Estimated by a model fitted to DFT

surrogate HSE06 predicts that an extra Mn atom between lattice sites and the S_C substitutional defect on neighbouring sites in 4H-SiC has a binding energy (positive if they attract) (S_C(0) + Mn_i(0) → S_C–Mn_i(0)) of 0.86 eV.
ML-HSE06 gives a single Te atom replacing As directly beside one Ti atom in place of a host Ga atom in zinc-blende GaAs a complex binding energy for total charge +2 of -0.31 eV.
surrogate HSE06 gives the 1NN complex of the C_Si substitutional defect with one P atom in place of a host O atom in α-quartz SiO2 a binding energy for all-neutral constituents of 2.15 eV.
estimated HSE06 predicts that the O_Hf-Si_Zr pair in HfZrO4 (Pc) (an ordered alloy) has a binding energy with the Fermi level at the conduction band's bottom of -0.03 eV.